Compound	Space group	Functional	Remark	Result
Fm-3m Pt(111) on Pnma BaBr2(001)	-	ML-r2SCAN+rVV10	this method failed a lab check	work of separation 0.8 J/m²
Lu2Ga2O7	P31m, trigonal	ML-HSE06 hybrid DFT	-	estimated band gap 4.3 eV
amorphous 72.4Ta2O5·27.6GeO2	-	ML-r2SCAN+rVV10	a learned potential made the glass	density 7.0 g/cm³
ZnSe/Al0.4375Ga0.5625As on InP(001)	-	ML-HSE06 + spin-orbit coupling	this method failed a lab check	hole barrier from the first layer into the second -0.7 eV